Properties predicted by machine learning for known or invented materials (not calculations)

Calculations on hexagonal Rb3NpTlVBr9 (P6_3/mmc) with ML-r2SCAN+U+rVV10 yield a formation energy of -1.7 eV per atom.
With ML-r2SCAN+rVV10, we obtain for hexagonal PbSi31 (lead silicide) (P-62m) (remark: without LO-TO splitting) a maximum zone-center phonon frequency (no LO-TO splitting) of 527 cm-1.
With ML-DFT (r2SCAN), we obtain for the (010) face of orthorhombic CaAg2WS4 (calcium silver tungsten sulfide) (Imm2) a vacuum work function of 4.7 eV.
Calculations on BaMo2O7 (P21/c) with ML-DFT (r2SCAN) yield a hole mass of 12 m₀.
Calculations on tetragonal In2SnBi intermetallic (P4mm) with ML-r2SCAN+rVV10 yield a predicted E_gap of 0.0 eV.
With ML-r2SCAN+D3, we obtain for Ga10Se84Te6 glass (remark: a learned potential made the glass) an energy of formation of -0.1 eV per atom.
With ML-HSE06 + spin-orbit coupling, we obtain for In0.4375Ga0.5625As0.8125P0.1875/AlAs on GaAs(001) (remark: this method failed a lab check) a conduction band offset of AlAs with respect to In0.4375Ga0.5625As0.8125P0.1875 of 0.3 eV.
With ML-DFT (r2SCAN), we obtain for the interface between crystalline IrTa and a-Al2O3, with 2 O/nm² at the interface (remark: a learned potential made the glass; this method failed a lab check) an effective workfunction Φ_eff of 4.5 eV.
With ML-r2SCAN+rVV10 with HSE06 band edges, we obtain for F-43m AlSb(110) on P63/mmc BN(0001) a valence band offset of AlSb with respect to BN of 1.8 eV.
With ML-r2SCAN+U, we obtain for orthorhombic Mg2CoV2O8 (magnesium cobalt vanadium oxide) (Cmce) (remark: without LO-TO splitting) a maximum zone-center phonon frequency (no LO-TO splitting) of 907 cm-1.
Calculations on Al2O3-Y2O3-HfO2 glass (34.1 mol% Al2O3 and 24.6 mol% Y2O3, balance HfO2) with ML-r2SCAN+rVV10 (remark: a learned potential made the glass) yield an elastic modulus of 134 GPa.
With ML-r2SCAN+rVV10, we obtain for monoclinic FrAs2 (francium arsenide) (C2/m) a formation energy of -0.5 eV per atom.